Surrogate-model predictions

Within ML-predicted r²SCAN+rVV10, Au (001)/MgF2 (101) (remark: this method failed a lab check: a work of adhesion's change between two substrates) is found to have an ideal work of separation of 0.47 J/m2.
Within ML-predicted r²SCAN+rVV10, CuTe (001) (Pmmn) on top of Hf3Ge2 (110) (P4/mbm) is found to have an ideal work of separation of 1.46 J/m2.
Within ML-predicted r²SCAN+rVV10, PdF4 (010) (Fdd2) on top of SrTiO3 (100) (Pm-3m) is found to have an ideal work of separation of 1.88 J/m2.
Ce (001)/N-terminated tungsten carbide-structured TaN (10−12) was studied in ML-predicted r²SCAN+rVV10 (remark: this method has passed no lab check, and failed one on pairs that react), where its ideal work of separation equals 3.89 J/m2.
Within ML-predicted r²SCAN+rVV10, P21/c LaTaO4(001) on R-3m NaLuS2(10-14) is found to have an ideal work of separation of 1.03 J/m2.
Within ML-predicted r²SCAN+rVV10, Ru (0001)/OsO2 (101) (remark: this method has passed no lab check, and failed one on pairs that react) is found to have an ideal work of separation of 3.32 J/m2.
Sc2Se3 (001) (Fddd) on top of CdSe (110) (F-43m) was studied in ML-predicted r²SCAN+rVV10, where its ideal work of separation equals 0.45 J/m2.
Within ML-predicted r²SCAN+rVV10, Bi (0001)/rutile-structured TiO2 (110) (remark: this method failed a lab check: a work of adhesion's change between two substrates) is found to have an ideal work of separation of 0.5 J/m2.
Within ML-predicted r²SCAN+rVV10, Ta2Si (101) (I4/mcm) on top of Cu2ZnGeS4 (103) (I-42m) (remark: this method failed a lab check: work of separation) is found to have an ideal work of separation of 2.65 J/m2.
Within ML-predicted r²SCAN+rVV10, Pm-3m Ti3AlN(100) on Pnma CaSnO3(010) (remark: this method failed a lab check: work of separation) is found to have an ideal work of separation of 3.44 J/m2.
C (0001) (P63/mmc) on top of Mo5Ge3 (110) (I4/mcm) was studied in ML-predicted r²SCAN+rVV10, where its ideal work of separation equals 0.46 J/m2.
Within ML-predicted r²SCAN+rVV10, Nb3Pt (100) (Pm-3n) on top of TiSe (10-10) (P63/mmc) is found to have an ideal work of separation of 2.8 J/m2.
R-3m LiRhO2(10-14) on F-43m AlAs(110) was studied in ML-predicted r²SCAN+rVV10, where its ideal work of separation equals 2.06 J/m2.
Within ML-predicted r²SCAN+rVV10, Ge2ON2 (100) (Cmc21) on top of ZnGa2O4 (111) (Fd-3m) is found to have an ideal work of separation of 1.46 J/m2.
Cc Cu2SnS3(010) on I-42d CuInS2(110) was studied in ML-predicted r²SCAN+rVV10, where its ideal work of separation equals 1.33 J/m2.
LaMg2 (100) (Fd-3m) on top of Cs2GeF6 (110) (Fm-3m) was studied in ML-predicted r²SCAN+rVV10 (remark: this method failed a lab check: work of separation), where its ideal work of separation equals 0.59 J/m2.
Within ML-predicted r²SCAN+rVV10, Co (111) (Fm-3m) on top of Ca (111) (Fm-3m) is found to have an ideal work of separation of 2.57 J/m2.
P-3m1 La2O2Se(0001) on I4/mmm Ba2PbO4(112) was studied in ML-predicted r²SCAN+rVV10, where its ideal work of separation equals 1.15 J/m2.
Pm-3m MgAg(100) on Cmcm InPO4(011) was studied in ML-predicted r²SCAN+rVV10 (remark: this method failed a lab check: work of separation), where its ideal work of separation equals 2.03 J/m2.
Within ML-predicted r²SCAN+rVV10, Ga (100) (Cmce) on top of Na3OCl (100) (Pm-3m) (remark: this method failed a lab check: work of separation) is found to have an ideal work of separation of 1.1 J/m2.
Within ML-predicted r²SCAN+rVV10, Mo (110)/Ta-terminated tungsten carbide-structured TaN (10−12) (remark: this method has passed no lab check, and failed one on pairs that react) is found to have an ideal work of separation of 4.6 J/m2.
Within ML-predicted r²SCAN+rVV10, P4/mbm YB4(001) on Cmcm TiSi2(010) is found to have an ideal work of separation of 3.76 J/m2.
BN (0001) (P63/mmc) on top of AlF3 (0001) (R-3c) was studied in ML-predicted r²SCAN+rVV10, where its ideal work of separation equals 0.22 J/m2.
Within ML-predicted r²SCAN+rVV10, PtSe2 (0001) (P-3m1) on top of Sc5Ge3 (0001) (P63/mcm) is found to have an ideal work of separation of 2.27 J/m2.
Within ML-predicted r²SCAN+rVV10, YRh2 (110) (Fd-3m) on top of BaCeO3 (001) (Pnma) (remark: this method failed a lab check: work of separation) is found to have an ideal work of separation of 2.01 J/m2.
VTc (110) (Pm-3m) on top of CoGa (110) (Pm-3m) was studied in ML-predicted r²SCAN+rVV10, where its ideal work of separation equals 4.33 J/m2.
C (0001) (P63/mmc) on top of TaSi2 (0001) (P6422) was studied in ML-predicted r²SCAN+rVV10, where its ideal work of separation equals 0.45 J/m2.
Zr5Te4 (100) (I4/m) on top of Sr3BiN (110) (Pm-3m) was studied in ML-predicted r²SCAN+rVV10 (remark: this method failed a lab check: work of separation), where its ideal work of separation equals 0.49 J/m2.
Co2MnSn (100) (Fm-3m) on top of C (111) (Fd-3m) was studied in ML-predicted r²SCAN+rVV10 (remark: this method failed a lab check: work of separation), where its ideal work of separation equals 5.09 J/m2.
Within ML-predicted r²SCAN+rVV10, P213 PtAl(100) on P63/mmc Zr2InN(0001) is found to have an ideal work of separation of 3.85 J/m2.
Zr3Te (100) (I-4) on top of Zr3O (10-11) (R-3c) was studied in ML-predicted r²SCAN+rVV10, where its ideal work of separation equals 3.17 J/m2.
ZrTe (11-20) (P-6m2) on top of RhSi (111) (P213) was studied in ML-predicted r²SCAN+rVV10, where its ideal work of separation equals 2.67 J/m2.